At the ML-r2SCAN level, Fe2P2O7 (Fd-3m) (temperature: 300) shows a r2SCAN-BTE orientationally averaged lattice thermal conductivity at 300 K in the isotopically pure limit of 2.69 W m-1 K-1. At the ML-r2SCAN level, Zr8PdZn3 (No. 123) shows a B0 of 110 GPa. At the ML-r²SCAN+rVV10 level, amorphous Si48Sr32Nb20 oxide (remark: a learned potential made the glass) shows a mass per unit volume of 3.62 g/cm³. According to ML-HSE06, Ge on Te's site in Hg2GeTe2Se2 (C2) (remark: further charges may be stable) has an acceptor ionization energy (0/1-) of 0.62 eV. According to ML-PBEsol with spin–orbit coupling, RhAuZn6 (No. 69) has an electron-phonon resistivity at 300 K of 13.1 micro-ohm cm. According to ML-r2SCAN, the (100) surface of RbKPtSe2 (Imm2) has an ionisation energy of 3.50 eV. At the ML-r²SCAN+rVV10 level, P63mc InN(11-20) on Imma Zn2SnO4(010) [spinel (110)] (remark: this method failed a lab check) shows an ideal work of separation (W_sep) of 2.23 J m⁻². At the ML-r2SCAN level, Ba3GdIrO6 (No. 167) shows a modulus of rigidity of 53 GPa. At the ML-RPBE level, the LaAg3Sn2(001) surface (No. 12) shows an energy of adsorption of OH (GGA-RPBE) of -0.70 eV. At the ML-r2SCAN level, V9InSn2 (Cmcm) shows a B0 of 115 GPa. At the ML-r2SCAN level, the DyAsO3(010) surface (No. 62) shows an E_surf of 0.50 J m⁻². According to ML-r²SCAN+rVV10, Na2NiScO4 (No. 2) has a B0 of 125 GPa. According to ML-r²SCAN, quasi-harmonic to first order, Nb31CrGe15B (Cm) has an average linear CTE at 300 K (r2SCAN) of 7.2 ×10⁻⁶ K⁻¹. According to ML-r²SCAN+rVV10, the KSmSe2(11-20) surface (No. 166) (from the bulk band edges) (remark: 4f levels left out) has an ionisation energy of 4.95 eV. According to ML-r²SCAN+rVV10 with HSE06 band edges, 1L PdSe2 supported on Pb(111) (remark: this method failed a lab check) has a φBn of 0.66 eV. According to ML-r²SCAN+rVV10, Cmcm SrSn(010) on Fm-3m Pt(100) (remark: this method failed a lab check) has an ideal work of separation (W_sep) of 2.76 J m⁻². According to ML-r²SCAN+rVV10 with HSE06 band edges, trigonal Ge2Sb2Te5(0001)/orthorhombic Ba2ZnSb2(010) has a hole barrier from the film into the substrate of -0.35 eV. At the ML-r²SCAN+rVV10 level, K3Ca2PaCuS5 (No. 12) shows a formation energy per atom of -1.71 eV per atom. At the ML-r²SCAN+rVV10 with HSE06 band edges level, 1L BiOI supported on Ag(110) (remark: this method failed a lab check) shows a φBn of -0.61 eV. At the ML-r2SCAN level, crystalline Mo3TaC4 on top of a-ZrO2, with 7 O/nm² at the interface (remark: a learned potential made the glass; this method failed a lab check) shows a WF_eff of 4.29 eV. According to ML-r2SCAN, amorphous Si57Ta43 oxynitride with 8% N (remark: a learned potential made the glass) has a formation energy E_f of -2.74 eV per atom. According to ML-r²SCAN+rVV10, the CuMgBaBeAlTe5(20-1) surface (No. 5) has an ionisation energy of 4.89 eV. At the ML-r2SCAN level, PbTi on top of a-HfO2 (remark: a learned potential made the glass) shows a rigid work of separation of 1.25 J m⁻². According to ML-r²SCAN+rVV10, monolayer PtS2 on CuZn(110) has an unrelaxed W_sep of 0.99 J m⁻².